According to ML-r²SCAN, amorphous Al57Hf22La21 oxide (remark: a learned potential made the glass) has a static k value of 14.5. According to ML-r²SCAN, a-Al24.3La6.9Si5.4Zr1.9O61.5 (remark: a learned potential made the glass) has a static k value of 11.4. At the ML-r²SCAN level, a-Zr3H2 (density 1.953 g/cm³) (remark: a learned potential made the glass) shows a static k value of 16.0. According to ML-r²SCAN, a-Zr17.7Hf12.6Y3.7O66 (remark: a learned potential made the glass) has a static k value of 21.8. At the ML-r²SCAN level, amorphous Si54Mo22Ca20Cu4 oxide (remark: a learned potential made the glass) shows a static k value of 7.45. According to ML-r²SCAN, a-Zn33.9Si7.6Sn3.1O55.4 (remark: a learned potential made the glass) has a static k value of 11.2. According to ML-r²SCAN, a-Bi26.1Al11.5Ge2O60.4 (remark: a learned potential made the glass) has a static k value of 19.8. At the ML-r²SCAN level, amorphous 48.7In2O3-28.3Bi2O3-23WO3 (mol%) (remark: a learned potential made the glass) shows a static k value of 20.7. According to ML-r²SCAN, a-In16.2W10.1Zn9.7O64.1 (remark: a learned potential made the glass) has a static k value of 15.2. According to ML-r²SCAN, a-Ta26.1Ge2.9O71 (remark: a learned potential made the glass) has a static k value of 17.5. At the ML-r²SCAN level, amorphous gallium-arsenic-selenium (56 at.% Ga, 15 at.% As and 29 at.% Se) (remark: a learned potential made the glass) shows a static k value of 16.7. According to ML-r²SCAN, amorphous Y51Fe49 oxynitride with 49% N (remark: a learned potential made the glass) has a static k value of 19.8. According to ML-r²SCAN, a-Si26Al9.3B1.9O51.6N11.3 (remark: a learned potential made the glass) has a static k value of 5.36. According to ML-r²SCAN, a-Pb33.9Si10.7O55.4 (remark: a learned potential made the glass) has a static k value of 17.2. At the ML-r²SCAN level, a-Sn13.7Si10.3Ge9.3O66.7 (remark: a learned potential made the glass) shows a static k value of 8.3. At the ML-r²SCAN level, a-Ge26.5W3.2Zr2.6O67.7 (remark: a learned potential made the glass) shows a static k value of 6.61. According to ML-r²SCAN, amorphous La38Al33Ta29 oxide (remark: a learned potential made the glass) has a static k value of 17.8. According to ML-r²SCAN, a-Hf25.8Sc11.3Al3.2O32.2N27.4 (remark: a learned potential made the glass) has a static k value of 23.1. According to ML-r²SCAN, a-Sn29.8Zn5.3O64.9 (remark: a learned potential made the glass) has a static k value of 14.7. At the ML-r²SCAN level, amorphous 88.3CaO-11.7Ta2O5 (mol%) (remark: a learned potential made the glass) shows a static k value of 14.8. According to ML-r²SCAN, amorphous Ta61Ti30Pb9 oxide (remark: a learned potential made the glass) has a static k value of 22.3. According to ML-r²SCAN, amorphous W81Al14Ti5 oxide (remark: a learned potential made the glass) has a static k value of 9.6. According to ML-r²SCAN, a-P16.5Zr14.1O69.4 (remark: a learned potential made the glass) has a static k value of 9.9. According to ML-r²SCAN, a-In30.2Zn9.1Hf2.1O58.6 (remark: a learned potential made the glass) has a static k value of 16.1. According to ML-r²SCAN, a-Si25.8Na6.4B5.2O62.6 (remark: a learned potential made the glass) has a static k value of 4.62. According to ML-r²SCAN, a-Hf28La9.3O47.6N15 (remark: a learned potential made the glass) has a static k value of 23.0. At the ML-r²SCAN level, amorphous tin-selenium-sulfur (9 at.% Sn, 83 at.% Se and 8 at.% S) (remark: a learned potential made the glass) shows a static k value of 8.8. According to ML-r²SCAN, a-Si31.3Ba5.7Y4Ca3.1O12.9N43 (remark: a learned potential made the glass) has a static k value of 11.1. According to ML-r²SCAN, a-Ta16.8Ti8.5Si5.2O69.5 (remark: a learned potential made the glass) has a static k value of 16.6. According to ML-r²SCAN, a-Bi18.5B10.2Si10.6O53.4N7.3 (remark: a learned potential made the glass) has a static k value of 14.8. At the ML-r²SCAN level, a-Ge11Te8.6Nb7.6Zn7.2O65.5 (remark: a learned potential made the glass) shows a static k value of 14.4. At the ML-r²SCAN level, a-Nb13.7Zr9.9Hf7.5O68.9 (remark: a learned potential made the glass) shows a static k value of 21.9.